At the ML-DD-RSH-CAM with spin-orbit coupling level, PaSc2Rb2Se3S3 (space group No. 8) shows a predicted band gap of 2.43 eV. At the ML-DFT (PBEsol) level, Zn3Zr3N (space group No. 227) shows a shear modulus of elasticity of 87 GPa. At the ML-r2SCAN+U level, La3Sc3Cr10Ni10O34 (space group R3) shows a shear modulus of elasticity of 99 GPa. According to ML-r2SCAN+D4, KCu3GeWS5 (space group No. 2) has a Tr(κ_L)/3 of the isotopically pure material at room temperature (BTE, r2SCAN functional) of 0.66 W m⁻¹ K⁻¹. At the ML-r2SCAN+rVV10 level, Sn3Ag2Te4 (space group No. 12) shows an effective mass of a hole (m*_h) of 0.168 mₑ. According to ML-r2SCAN+rVV10, 2L-LiTa2S4 (remark: this method failed a lab check) has an interfacial work of separation of 0.395 J m-2. According to ML-r2SCAN+rVV10, RbSb2F7 (space group P2/m) has a predicted band gap of 4.76 eV. According to ML-r2SCAN+rVV10 and HSE06, Ge2H7GdO8S (space group No. 2) has an optical permittivity ε_opt of 2.81. According to ML-DD-r2SCANH with spin-orbit coupling, GaBAs2 (space group No. 115) has a predicted band gap of 1.07 eV. At the ML-r2SCAN meta-GGA level, Sn3GaTi5 (space group No. 193) shows a formation energy from the elements of -0.49 eV atom⁻¹. According to ML-r2SCAN+rVV10, the CuPd (110)/TaN-terminated ε-TaN-type TaN (0001) interface (remark: this method failed a lab check) has an ideal work of separation (W_sep) of 2.38 J m-2. According to ML-r2SCAN+rVV10, orthorhombic P (010) grown on cubic BAs (110) (remark: this method failed a lab check) has a separation work of 0.37 J m-2. According to ML-r2SCAN+rVV10, amorphous Zr0.41Ta0.32La0.27O2.025 (remark: a learned potential made the glass) has a density (d) of 6.63 g/cm^3. At the ML-r2SCAN+rVV10 level, monolayer SnSe2 on 1T-TaSe2 shows a rigid work of separation of 0.25 J m-2. According to ML-r2SCAN+rVV10, Zn3Tl3Mn2Na9Cl20 (space group No. 1) (remark: without LO-TO splitting) has an ω_max(Γ) of 304 cm⁻¹. According to ML-HSE06+SOC, In0.5625Ga0.4375P0.9375Sb0.0625/Si0.34375Ge0.65625 on GaAs(110) (remark: this method failed a lab check) has a valence-band offset (In0.5625Ga0.4375P0.9375Sb0.0625 minus Si0.34375Ge0.65625) of -0.49 eV. At the ML model of a dielectric-dependent hybrid+SOC level, the interface of CaSn0.75Zr0.25O3 with AgNbO3, pseudomorphic on Sr0.5Pb0.5SnO3(001) (remark: this method failed a lab check) shows a valence-band offset (CaZr0.25Sn0.75O3 minus AgNbO3) of -1.41 eV. According to ML-HSE06 hybrid DFT, a (10-2) slab of Sb3AsSe6 (space group No. 11) (from the bulk band edges) has an E_vac − E_VBM of 5.01 eV. According to ML-r2SCAN meta-GGA, amorphous Al0.46Si0.3Ge0.24O1.77 (remark: a learned potential made the glass) has a static dielectric constant of 6.35. According to ML-r2SCAN meta-GGA, Ce2ZrN4 (space group No. 62) has a formation energy from the elements of -1.66 eV atom⁻¹. At the ML-DFT (PBEsol) level, Co2Hf (space group No. 8) shows an electron-phonon resistivity at 300 K of 59 μΩ·cm. At the ML-r2SCAN meta-GGA level, a dilute solid solution of manganese in Ga (gallium) (space group No. 139) shows an enthalpy of solution from the pure element of -0.15 eV. At the ML-r2SCAN+rVV10 with HSE06 band edges level, the Cl vacancy (V_Cl) in ZnCl2 (zinc chloride) (space group No. 166) (under the most favorable growth conditions for the defect) (remark: further charges may be stable) shows an energy of defect formation with the Fermi level at the gap centre of 0.78 eV. At the ML-r2SCAN meta-GGA level, ScTlSe2 (space group No. 166) shows a r2SCAN high-frequency relative permittivity of 8.8. At the ML-r2SCAN meta-GGA level, Ga and Si on each other's sites in Ba3Si2Ga6O16 (space group P-1) (charge: 0) shows a formation energy of a pair of neighbouring anti-site defects of 1.01 eV. According to ML-r2SCAN+rVV10 with HSE06 band edges, a Ti2CCl2 contact to 1L GaS (remark: this method failed a lab check) has an n-type Schottky barrier height of 1.10 eV. According to ML-RPBE, a (130) slab of GaZrHf2N (space group No. 63) has an oxygen adsorption energy calculated with the RPBE functional of -2.85 eV. At the ML-r2SCAN+rVV10 with HSE06 band edges level, Zn substituting for Sr (Zn_Sr) in AlSr3As3 (space group No. 64) (under the most favorable growth conditions for the defect) (remark: further charges may be stable) shows an energy of defect formation with the Fermi level at the gap centre of 1.51 eV. At the ML-r2SCAN meta-GGA level, a dilute solid solution of antimony in Mg (magnesium) (space group No. 213) shows an enthalpy of solution from the pure element of -0.54 eV. At the ML-r2SCAN+rVV10 level, C6H2Br3I (space group No. 14) shows an effective mass of a hole (m*_h) of 3.8 mₑ. According to ML-r2SCAN meta-GGA, a (110) slab of Ir2Rh3 (space group No. 12) has a work function of 4.83 eV. At the ML-r2SCAN meta-GGA level, CoFeMg5B5 (space group No. 160) shows a shear modulus of elasticity of 69 GPa.